Estimated by a model fitted to DFT

P63/mmc Ti2AlN(0001) on P6/mmm AlB2(0001) by estimated r2SCAN+rVV10 → work of separation W_sep 7.1 J m-2
cubic ZrRu(110)/C15 ScNi2(110) by estimated r2SCAN+rVV10 → work of separation W_sep 3.9 J m-2
cubic Ba3SnO(110)/tetragonal Hf5Te4(100) by estimated r2SCAN+rVV10 → work of separation W_sep 0.6 J m-2
P63/mmc Be(10-11) on I-42d CdSiAs2(110) by estimated r2SCAN+rVV10 (remark: this method failed a lab check: work of separation) → work of separation W_sep 1.4 J m-2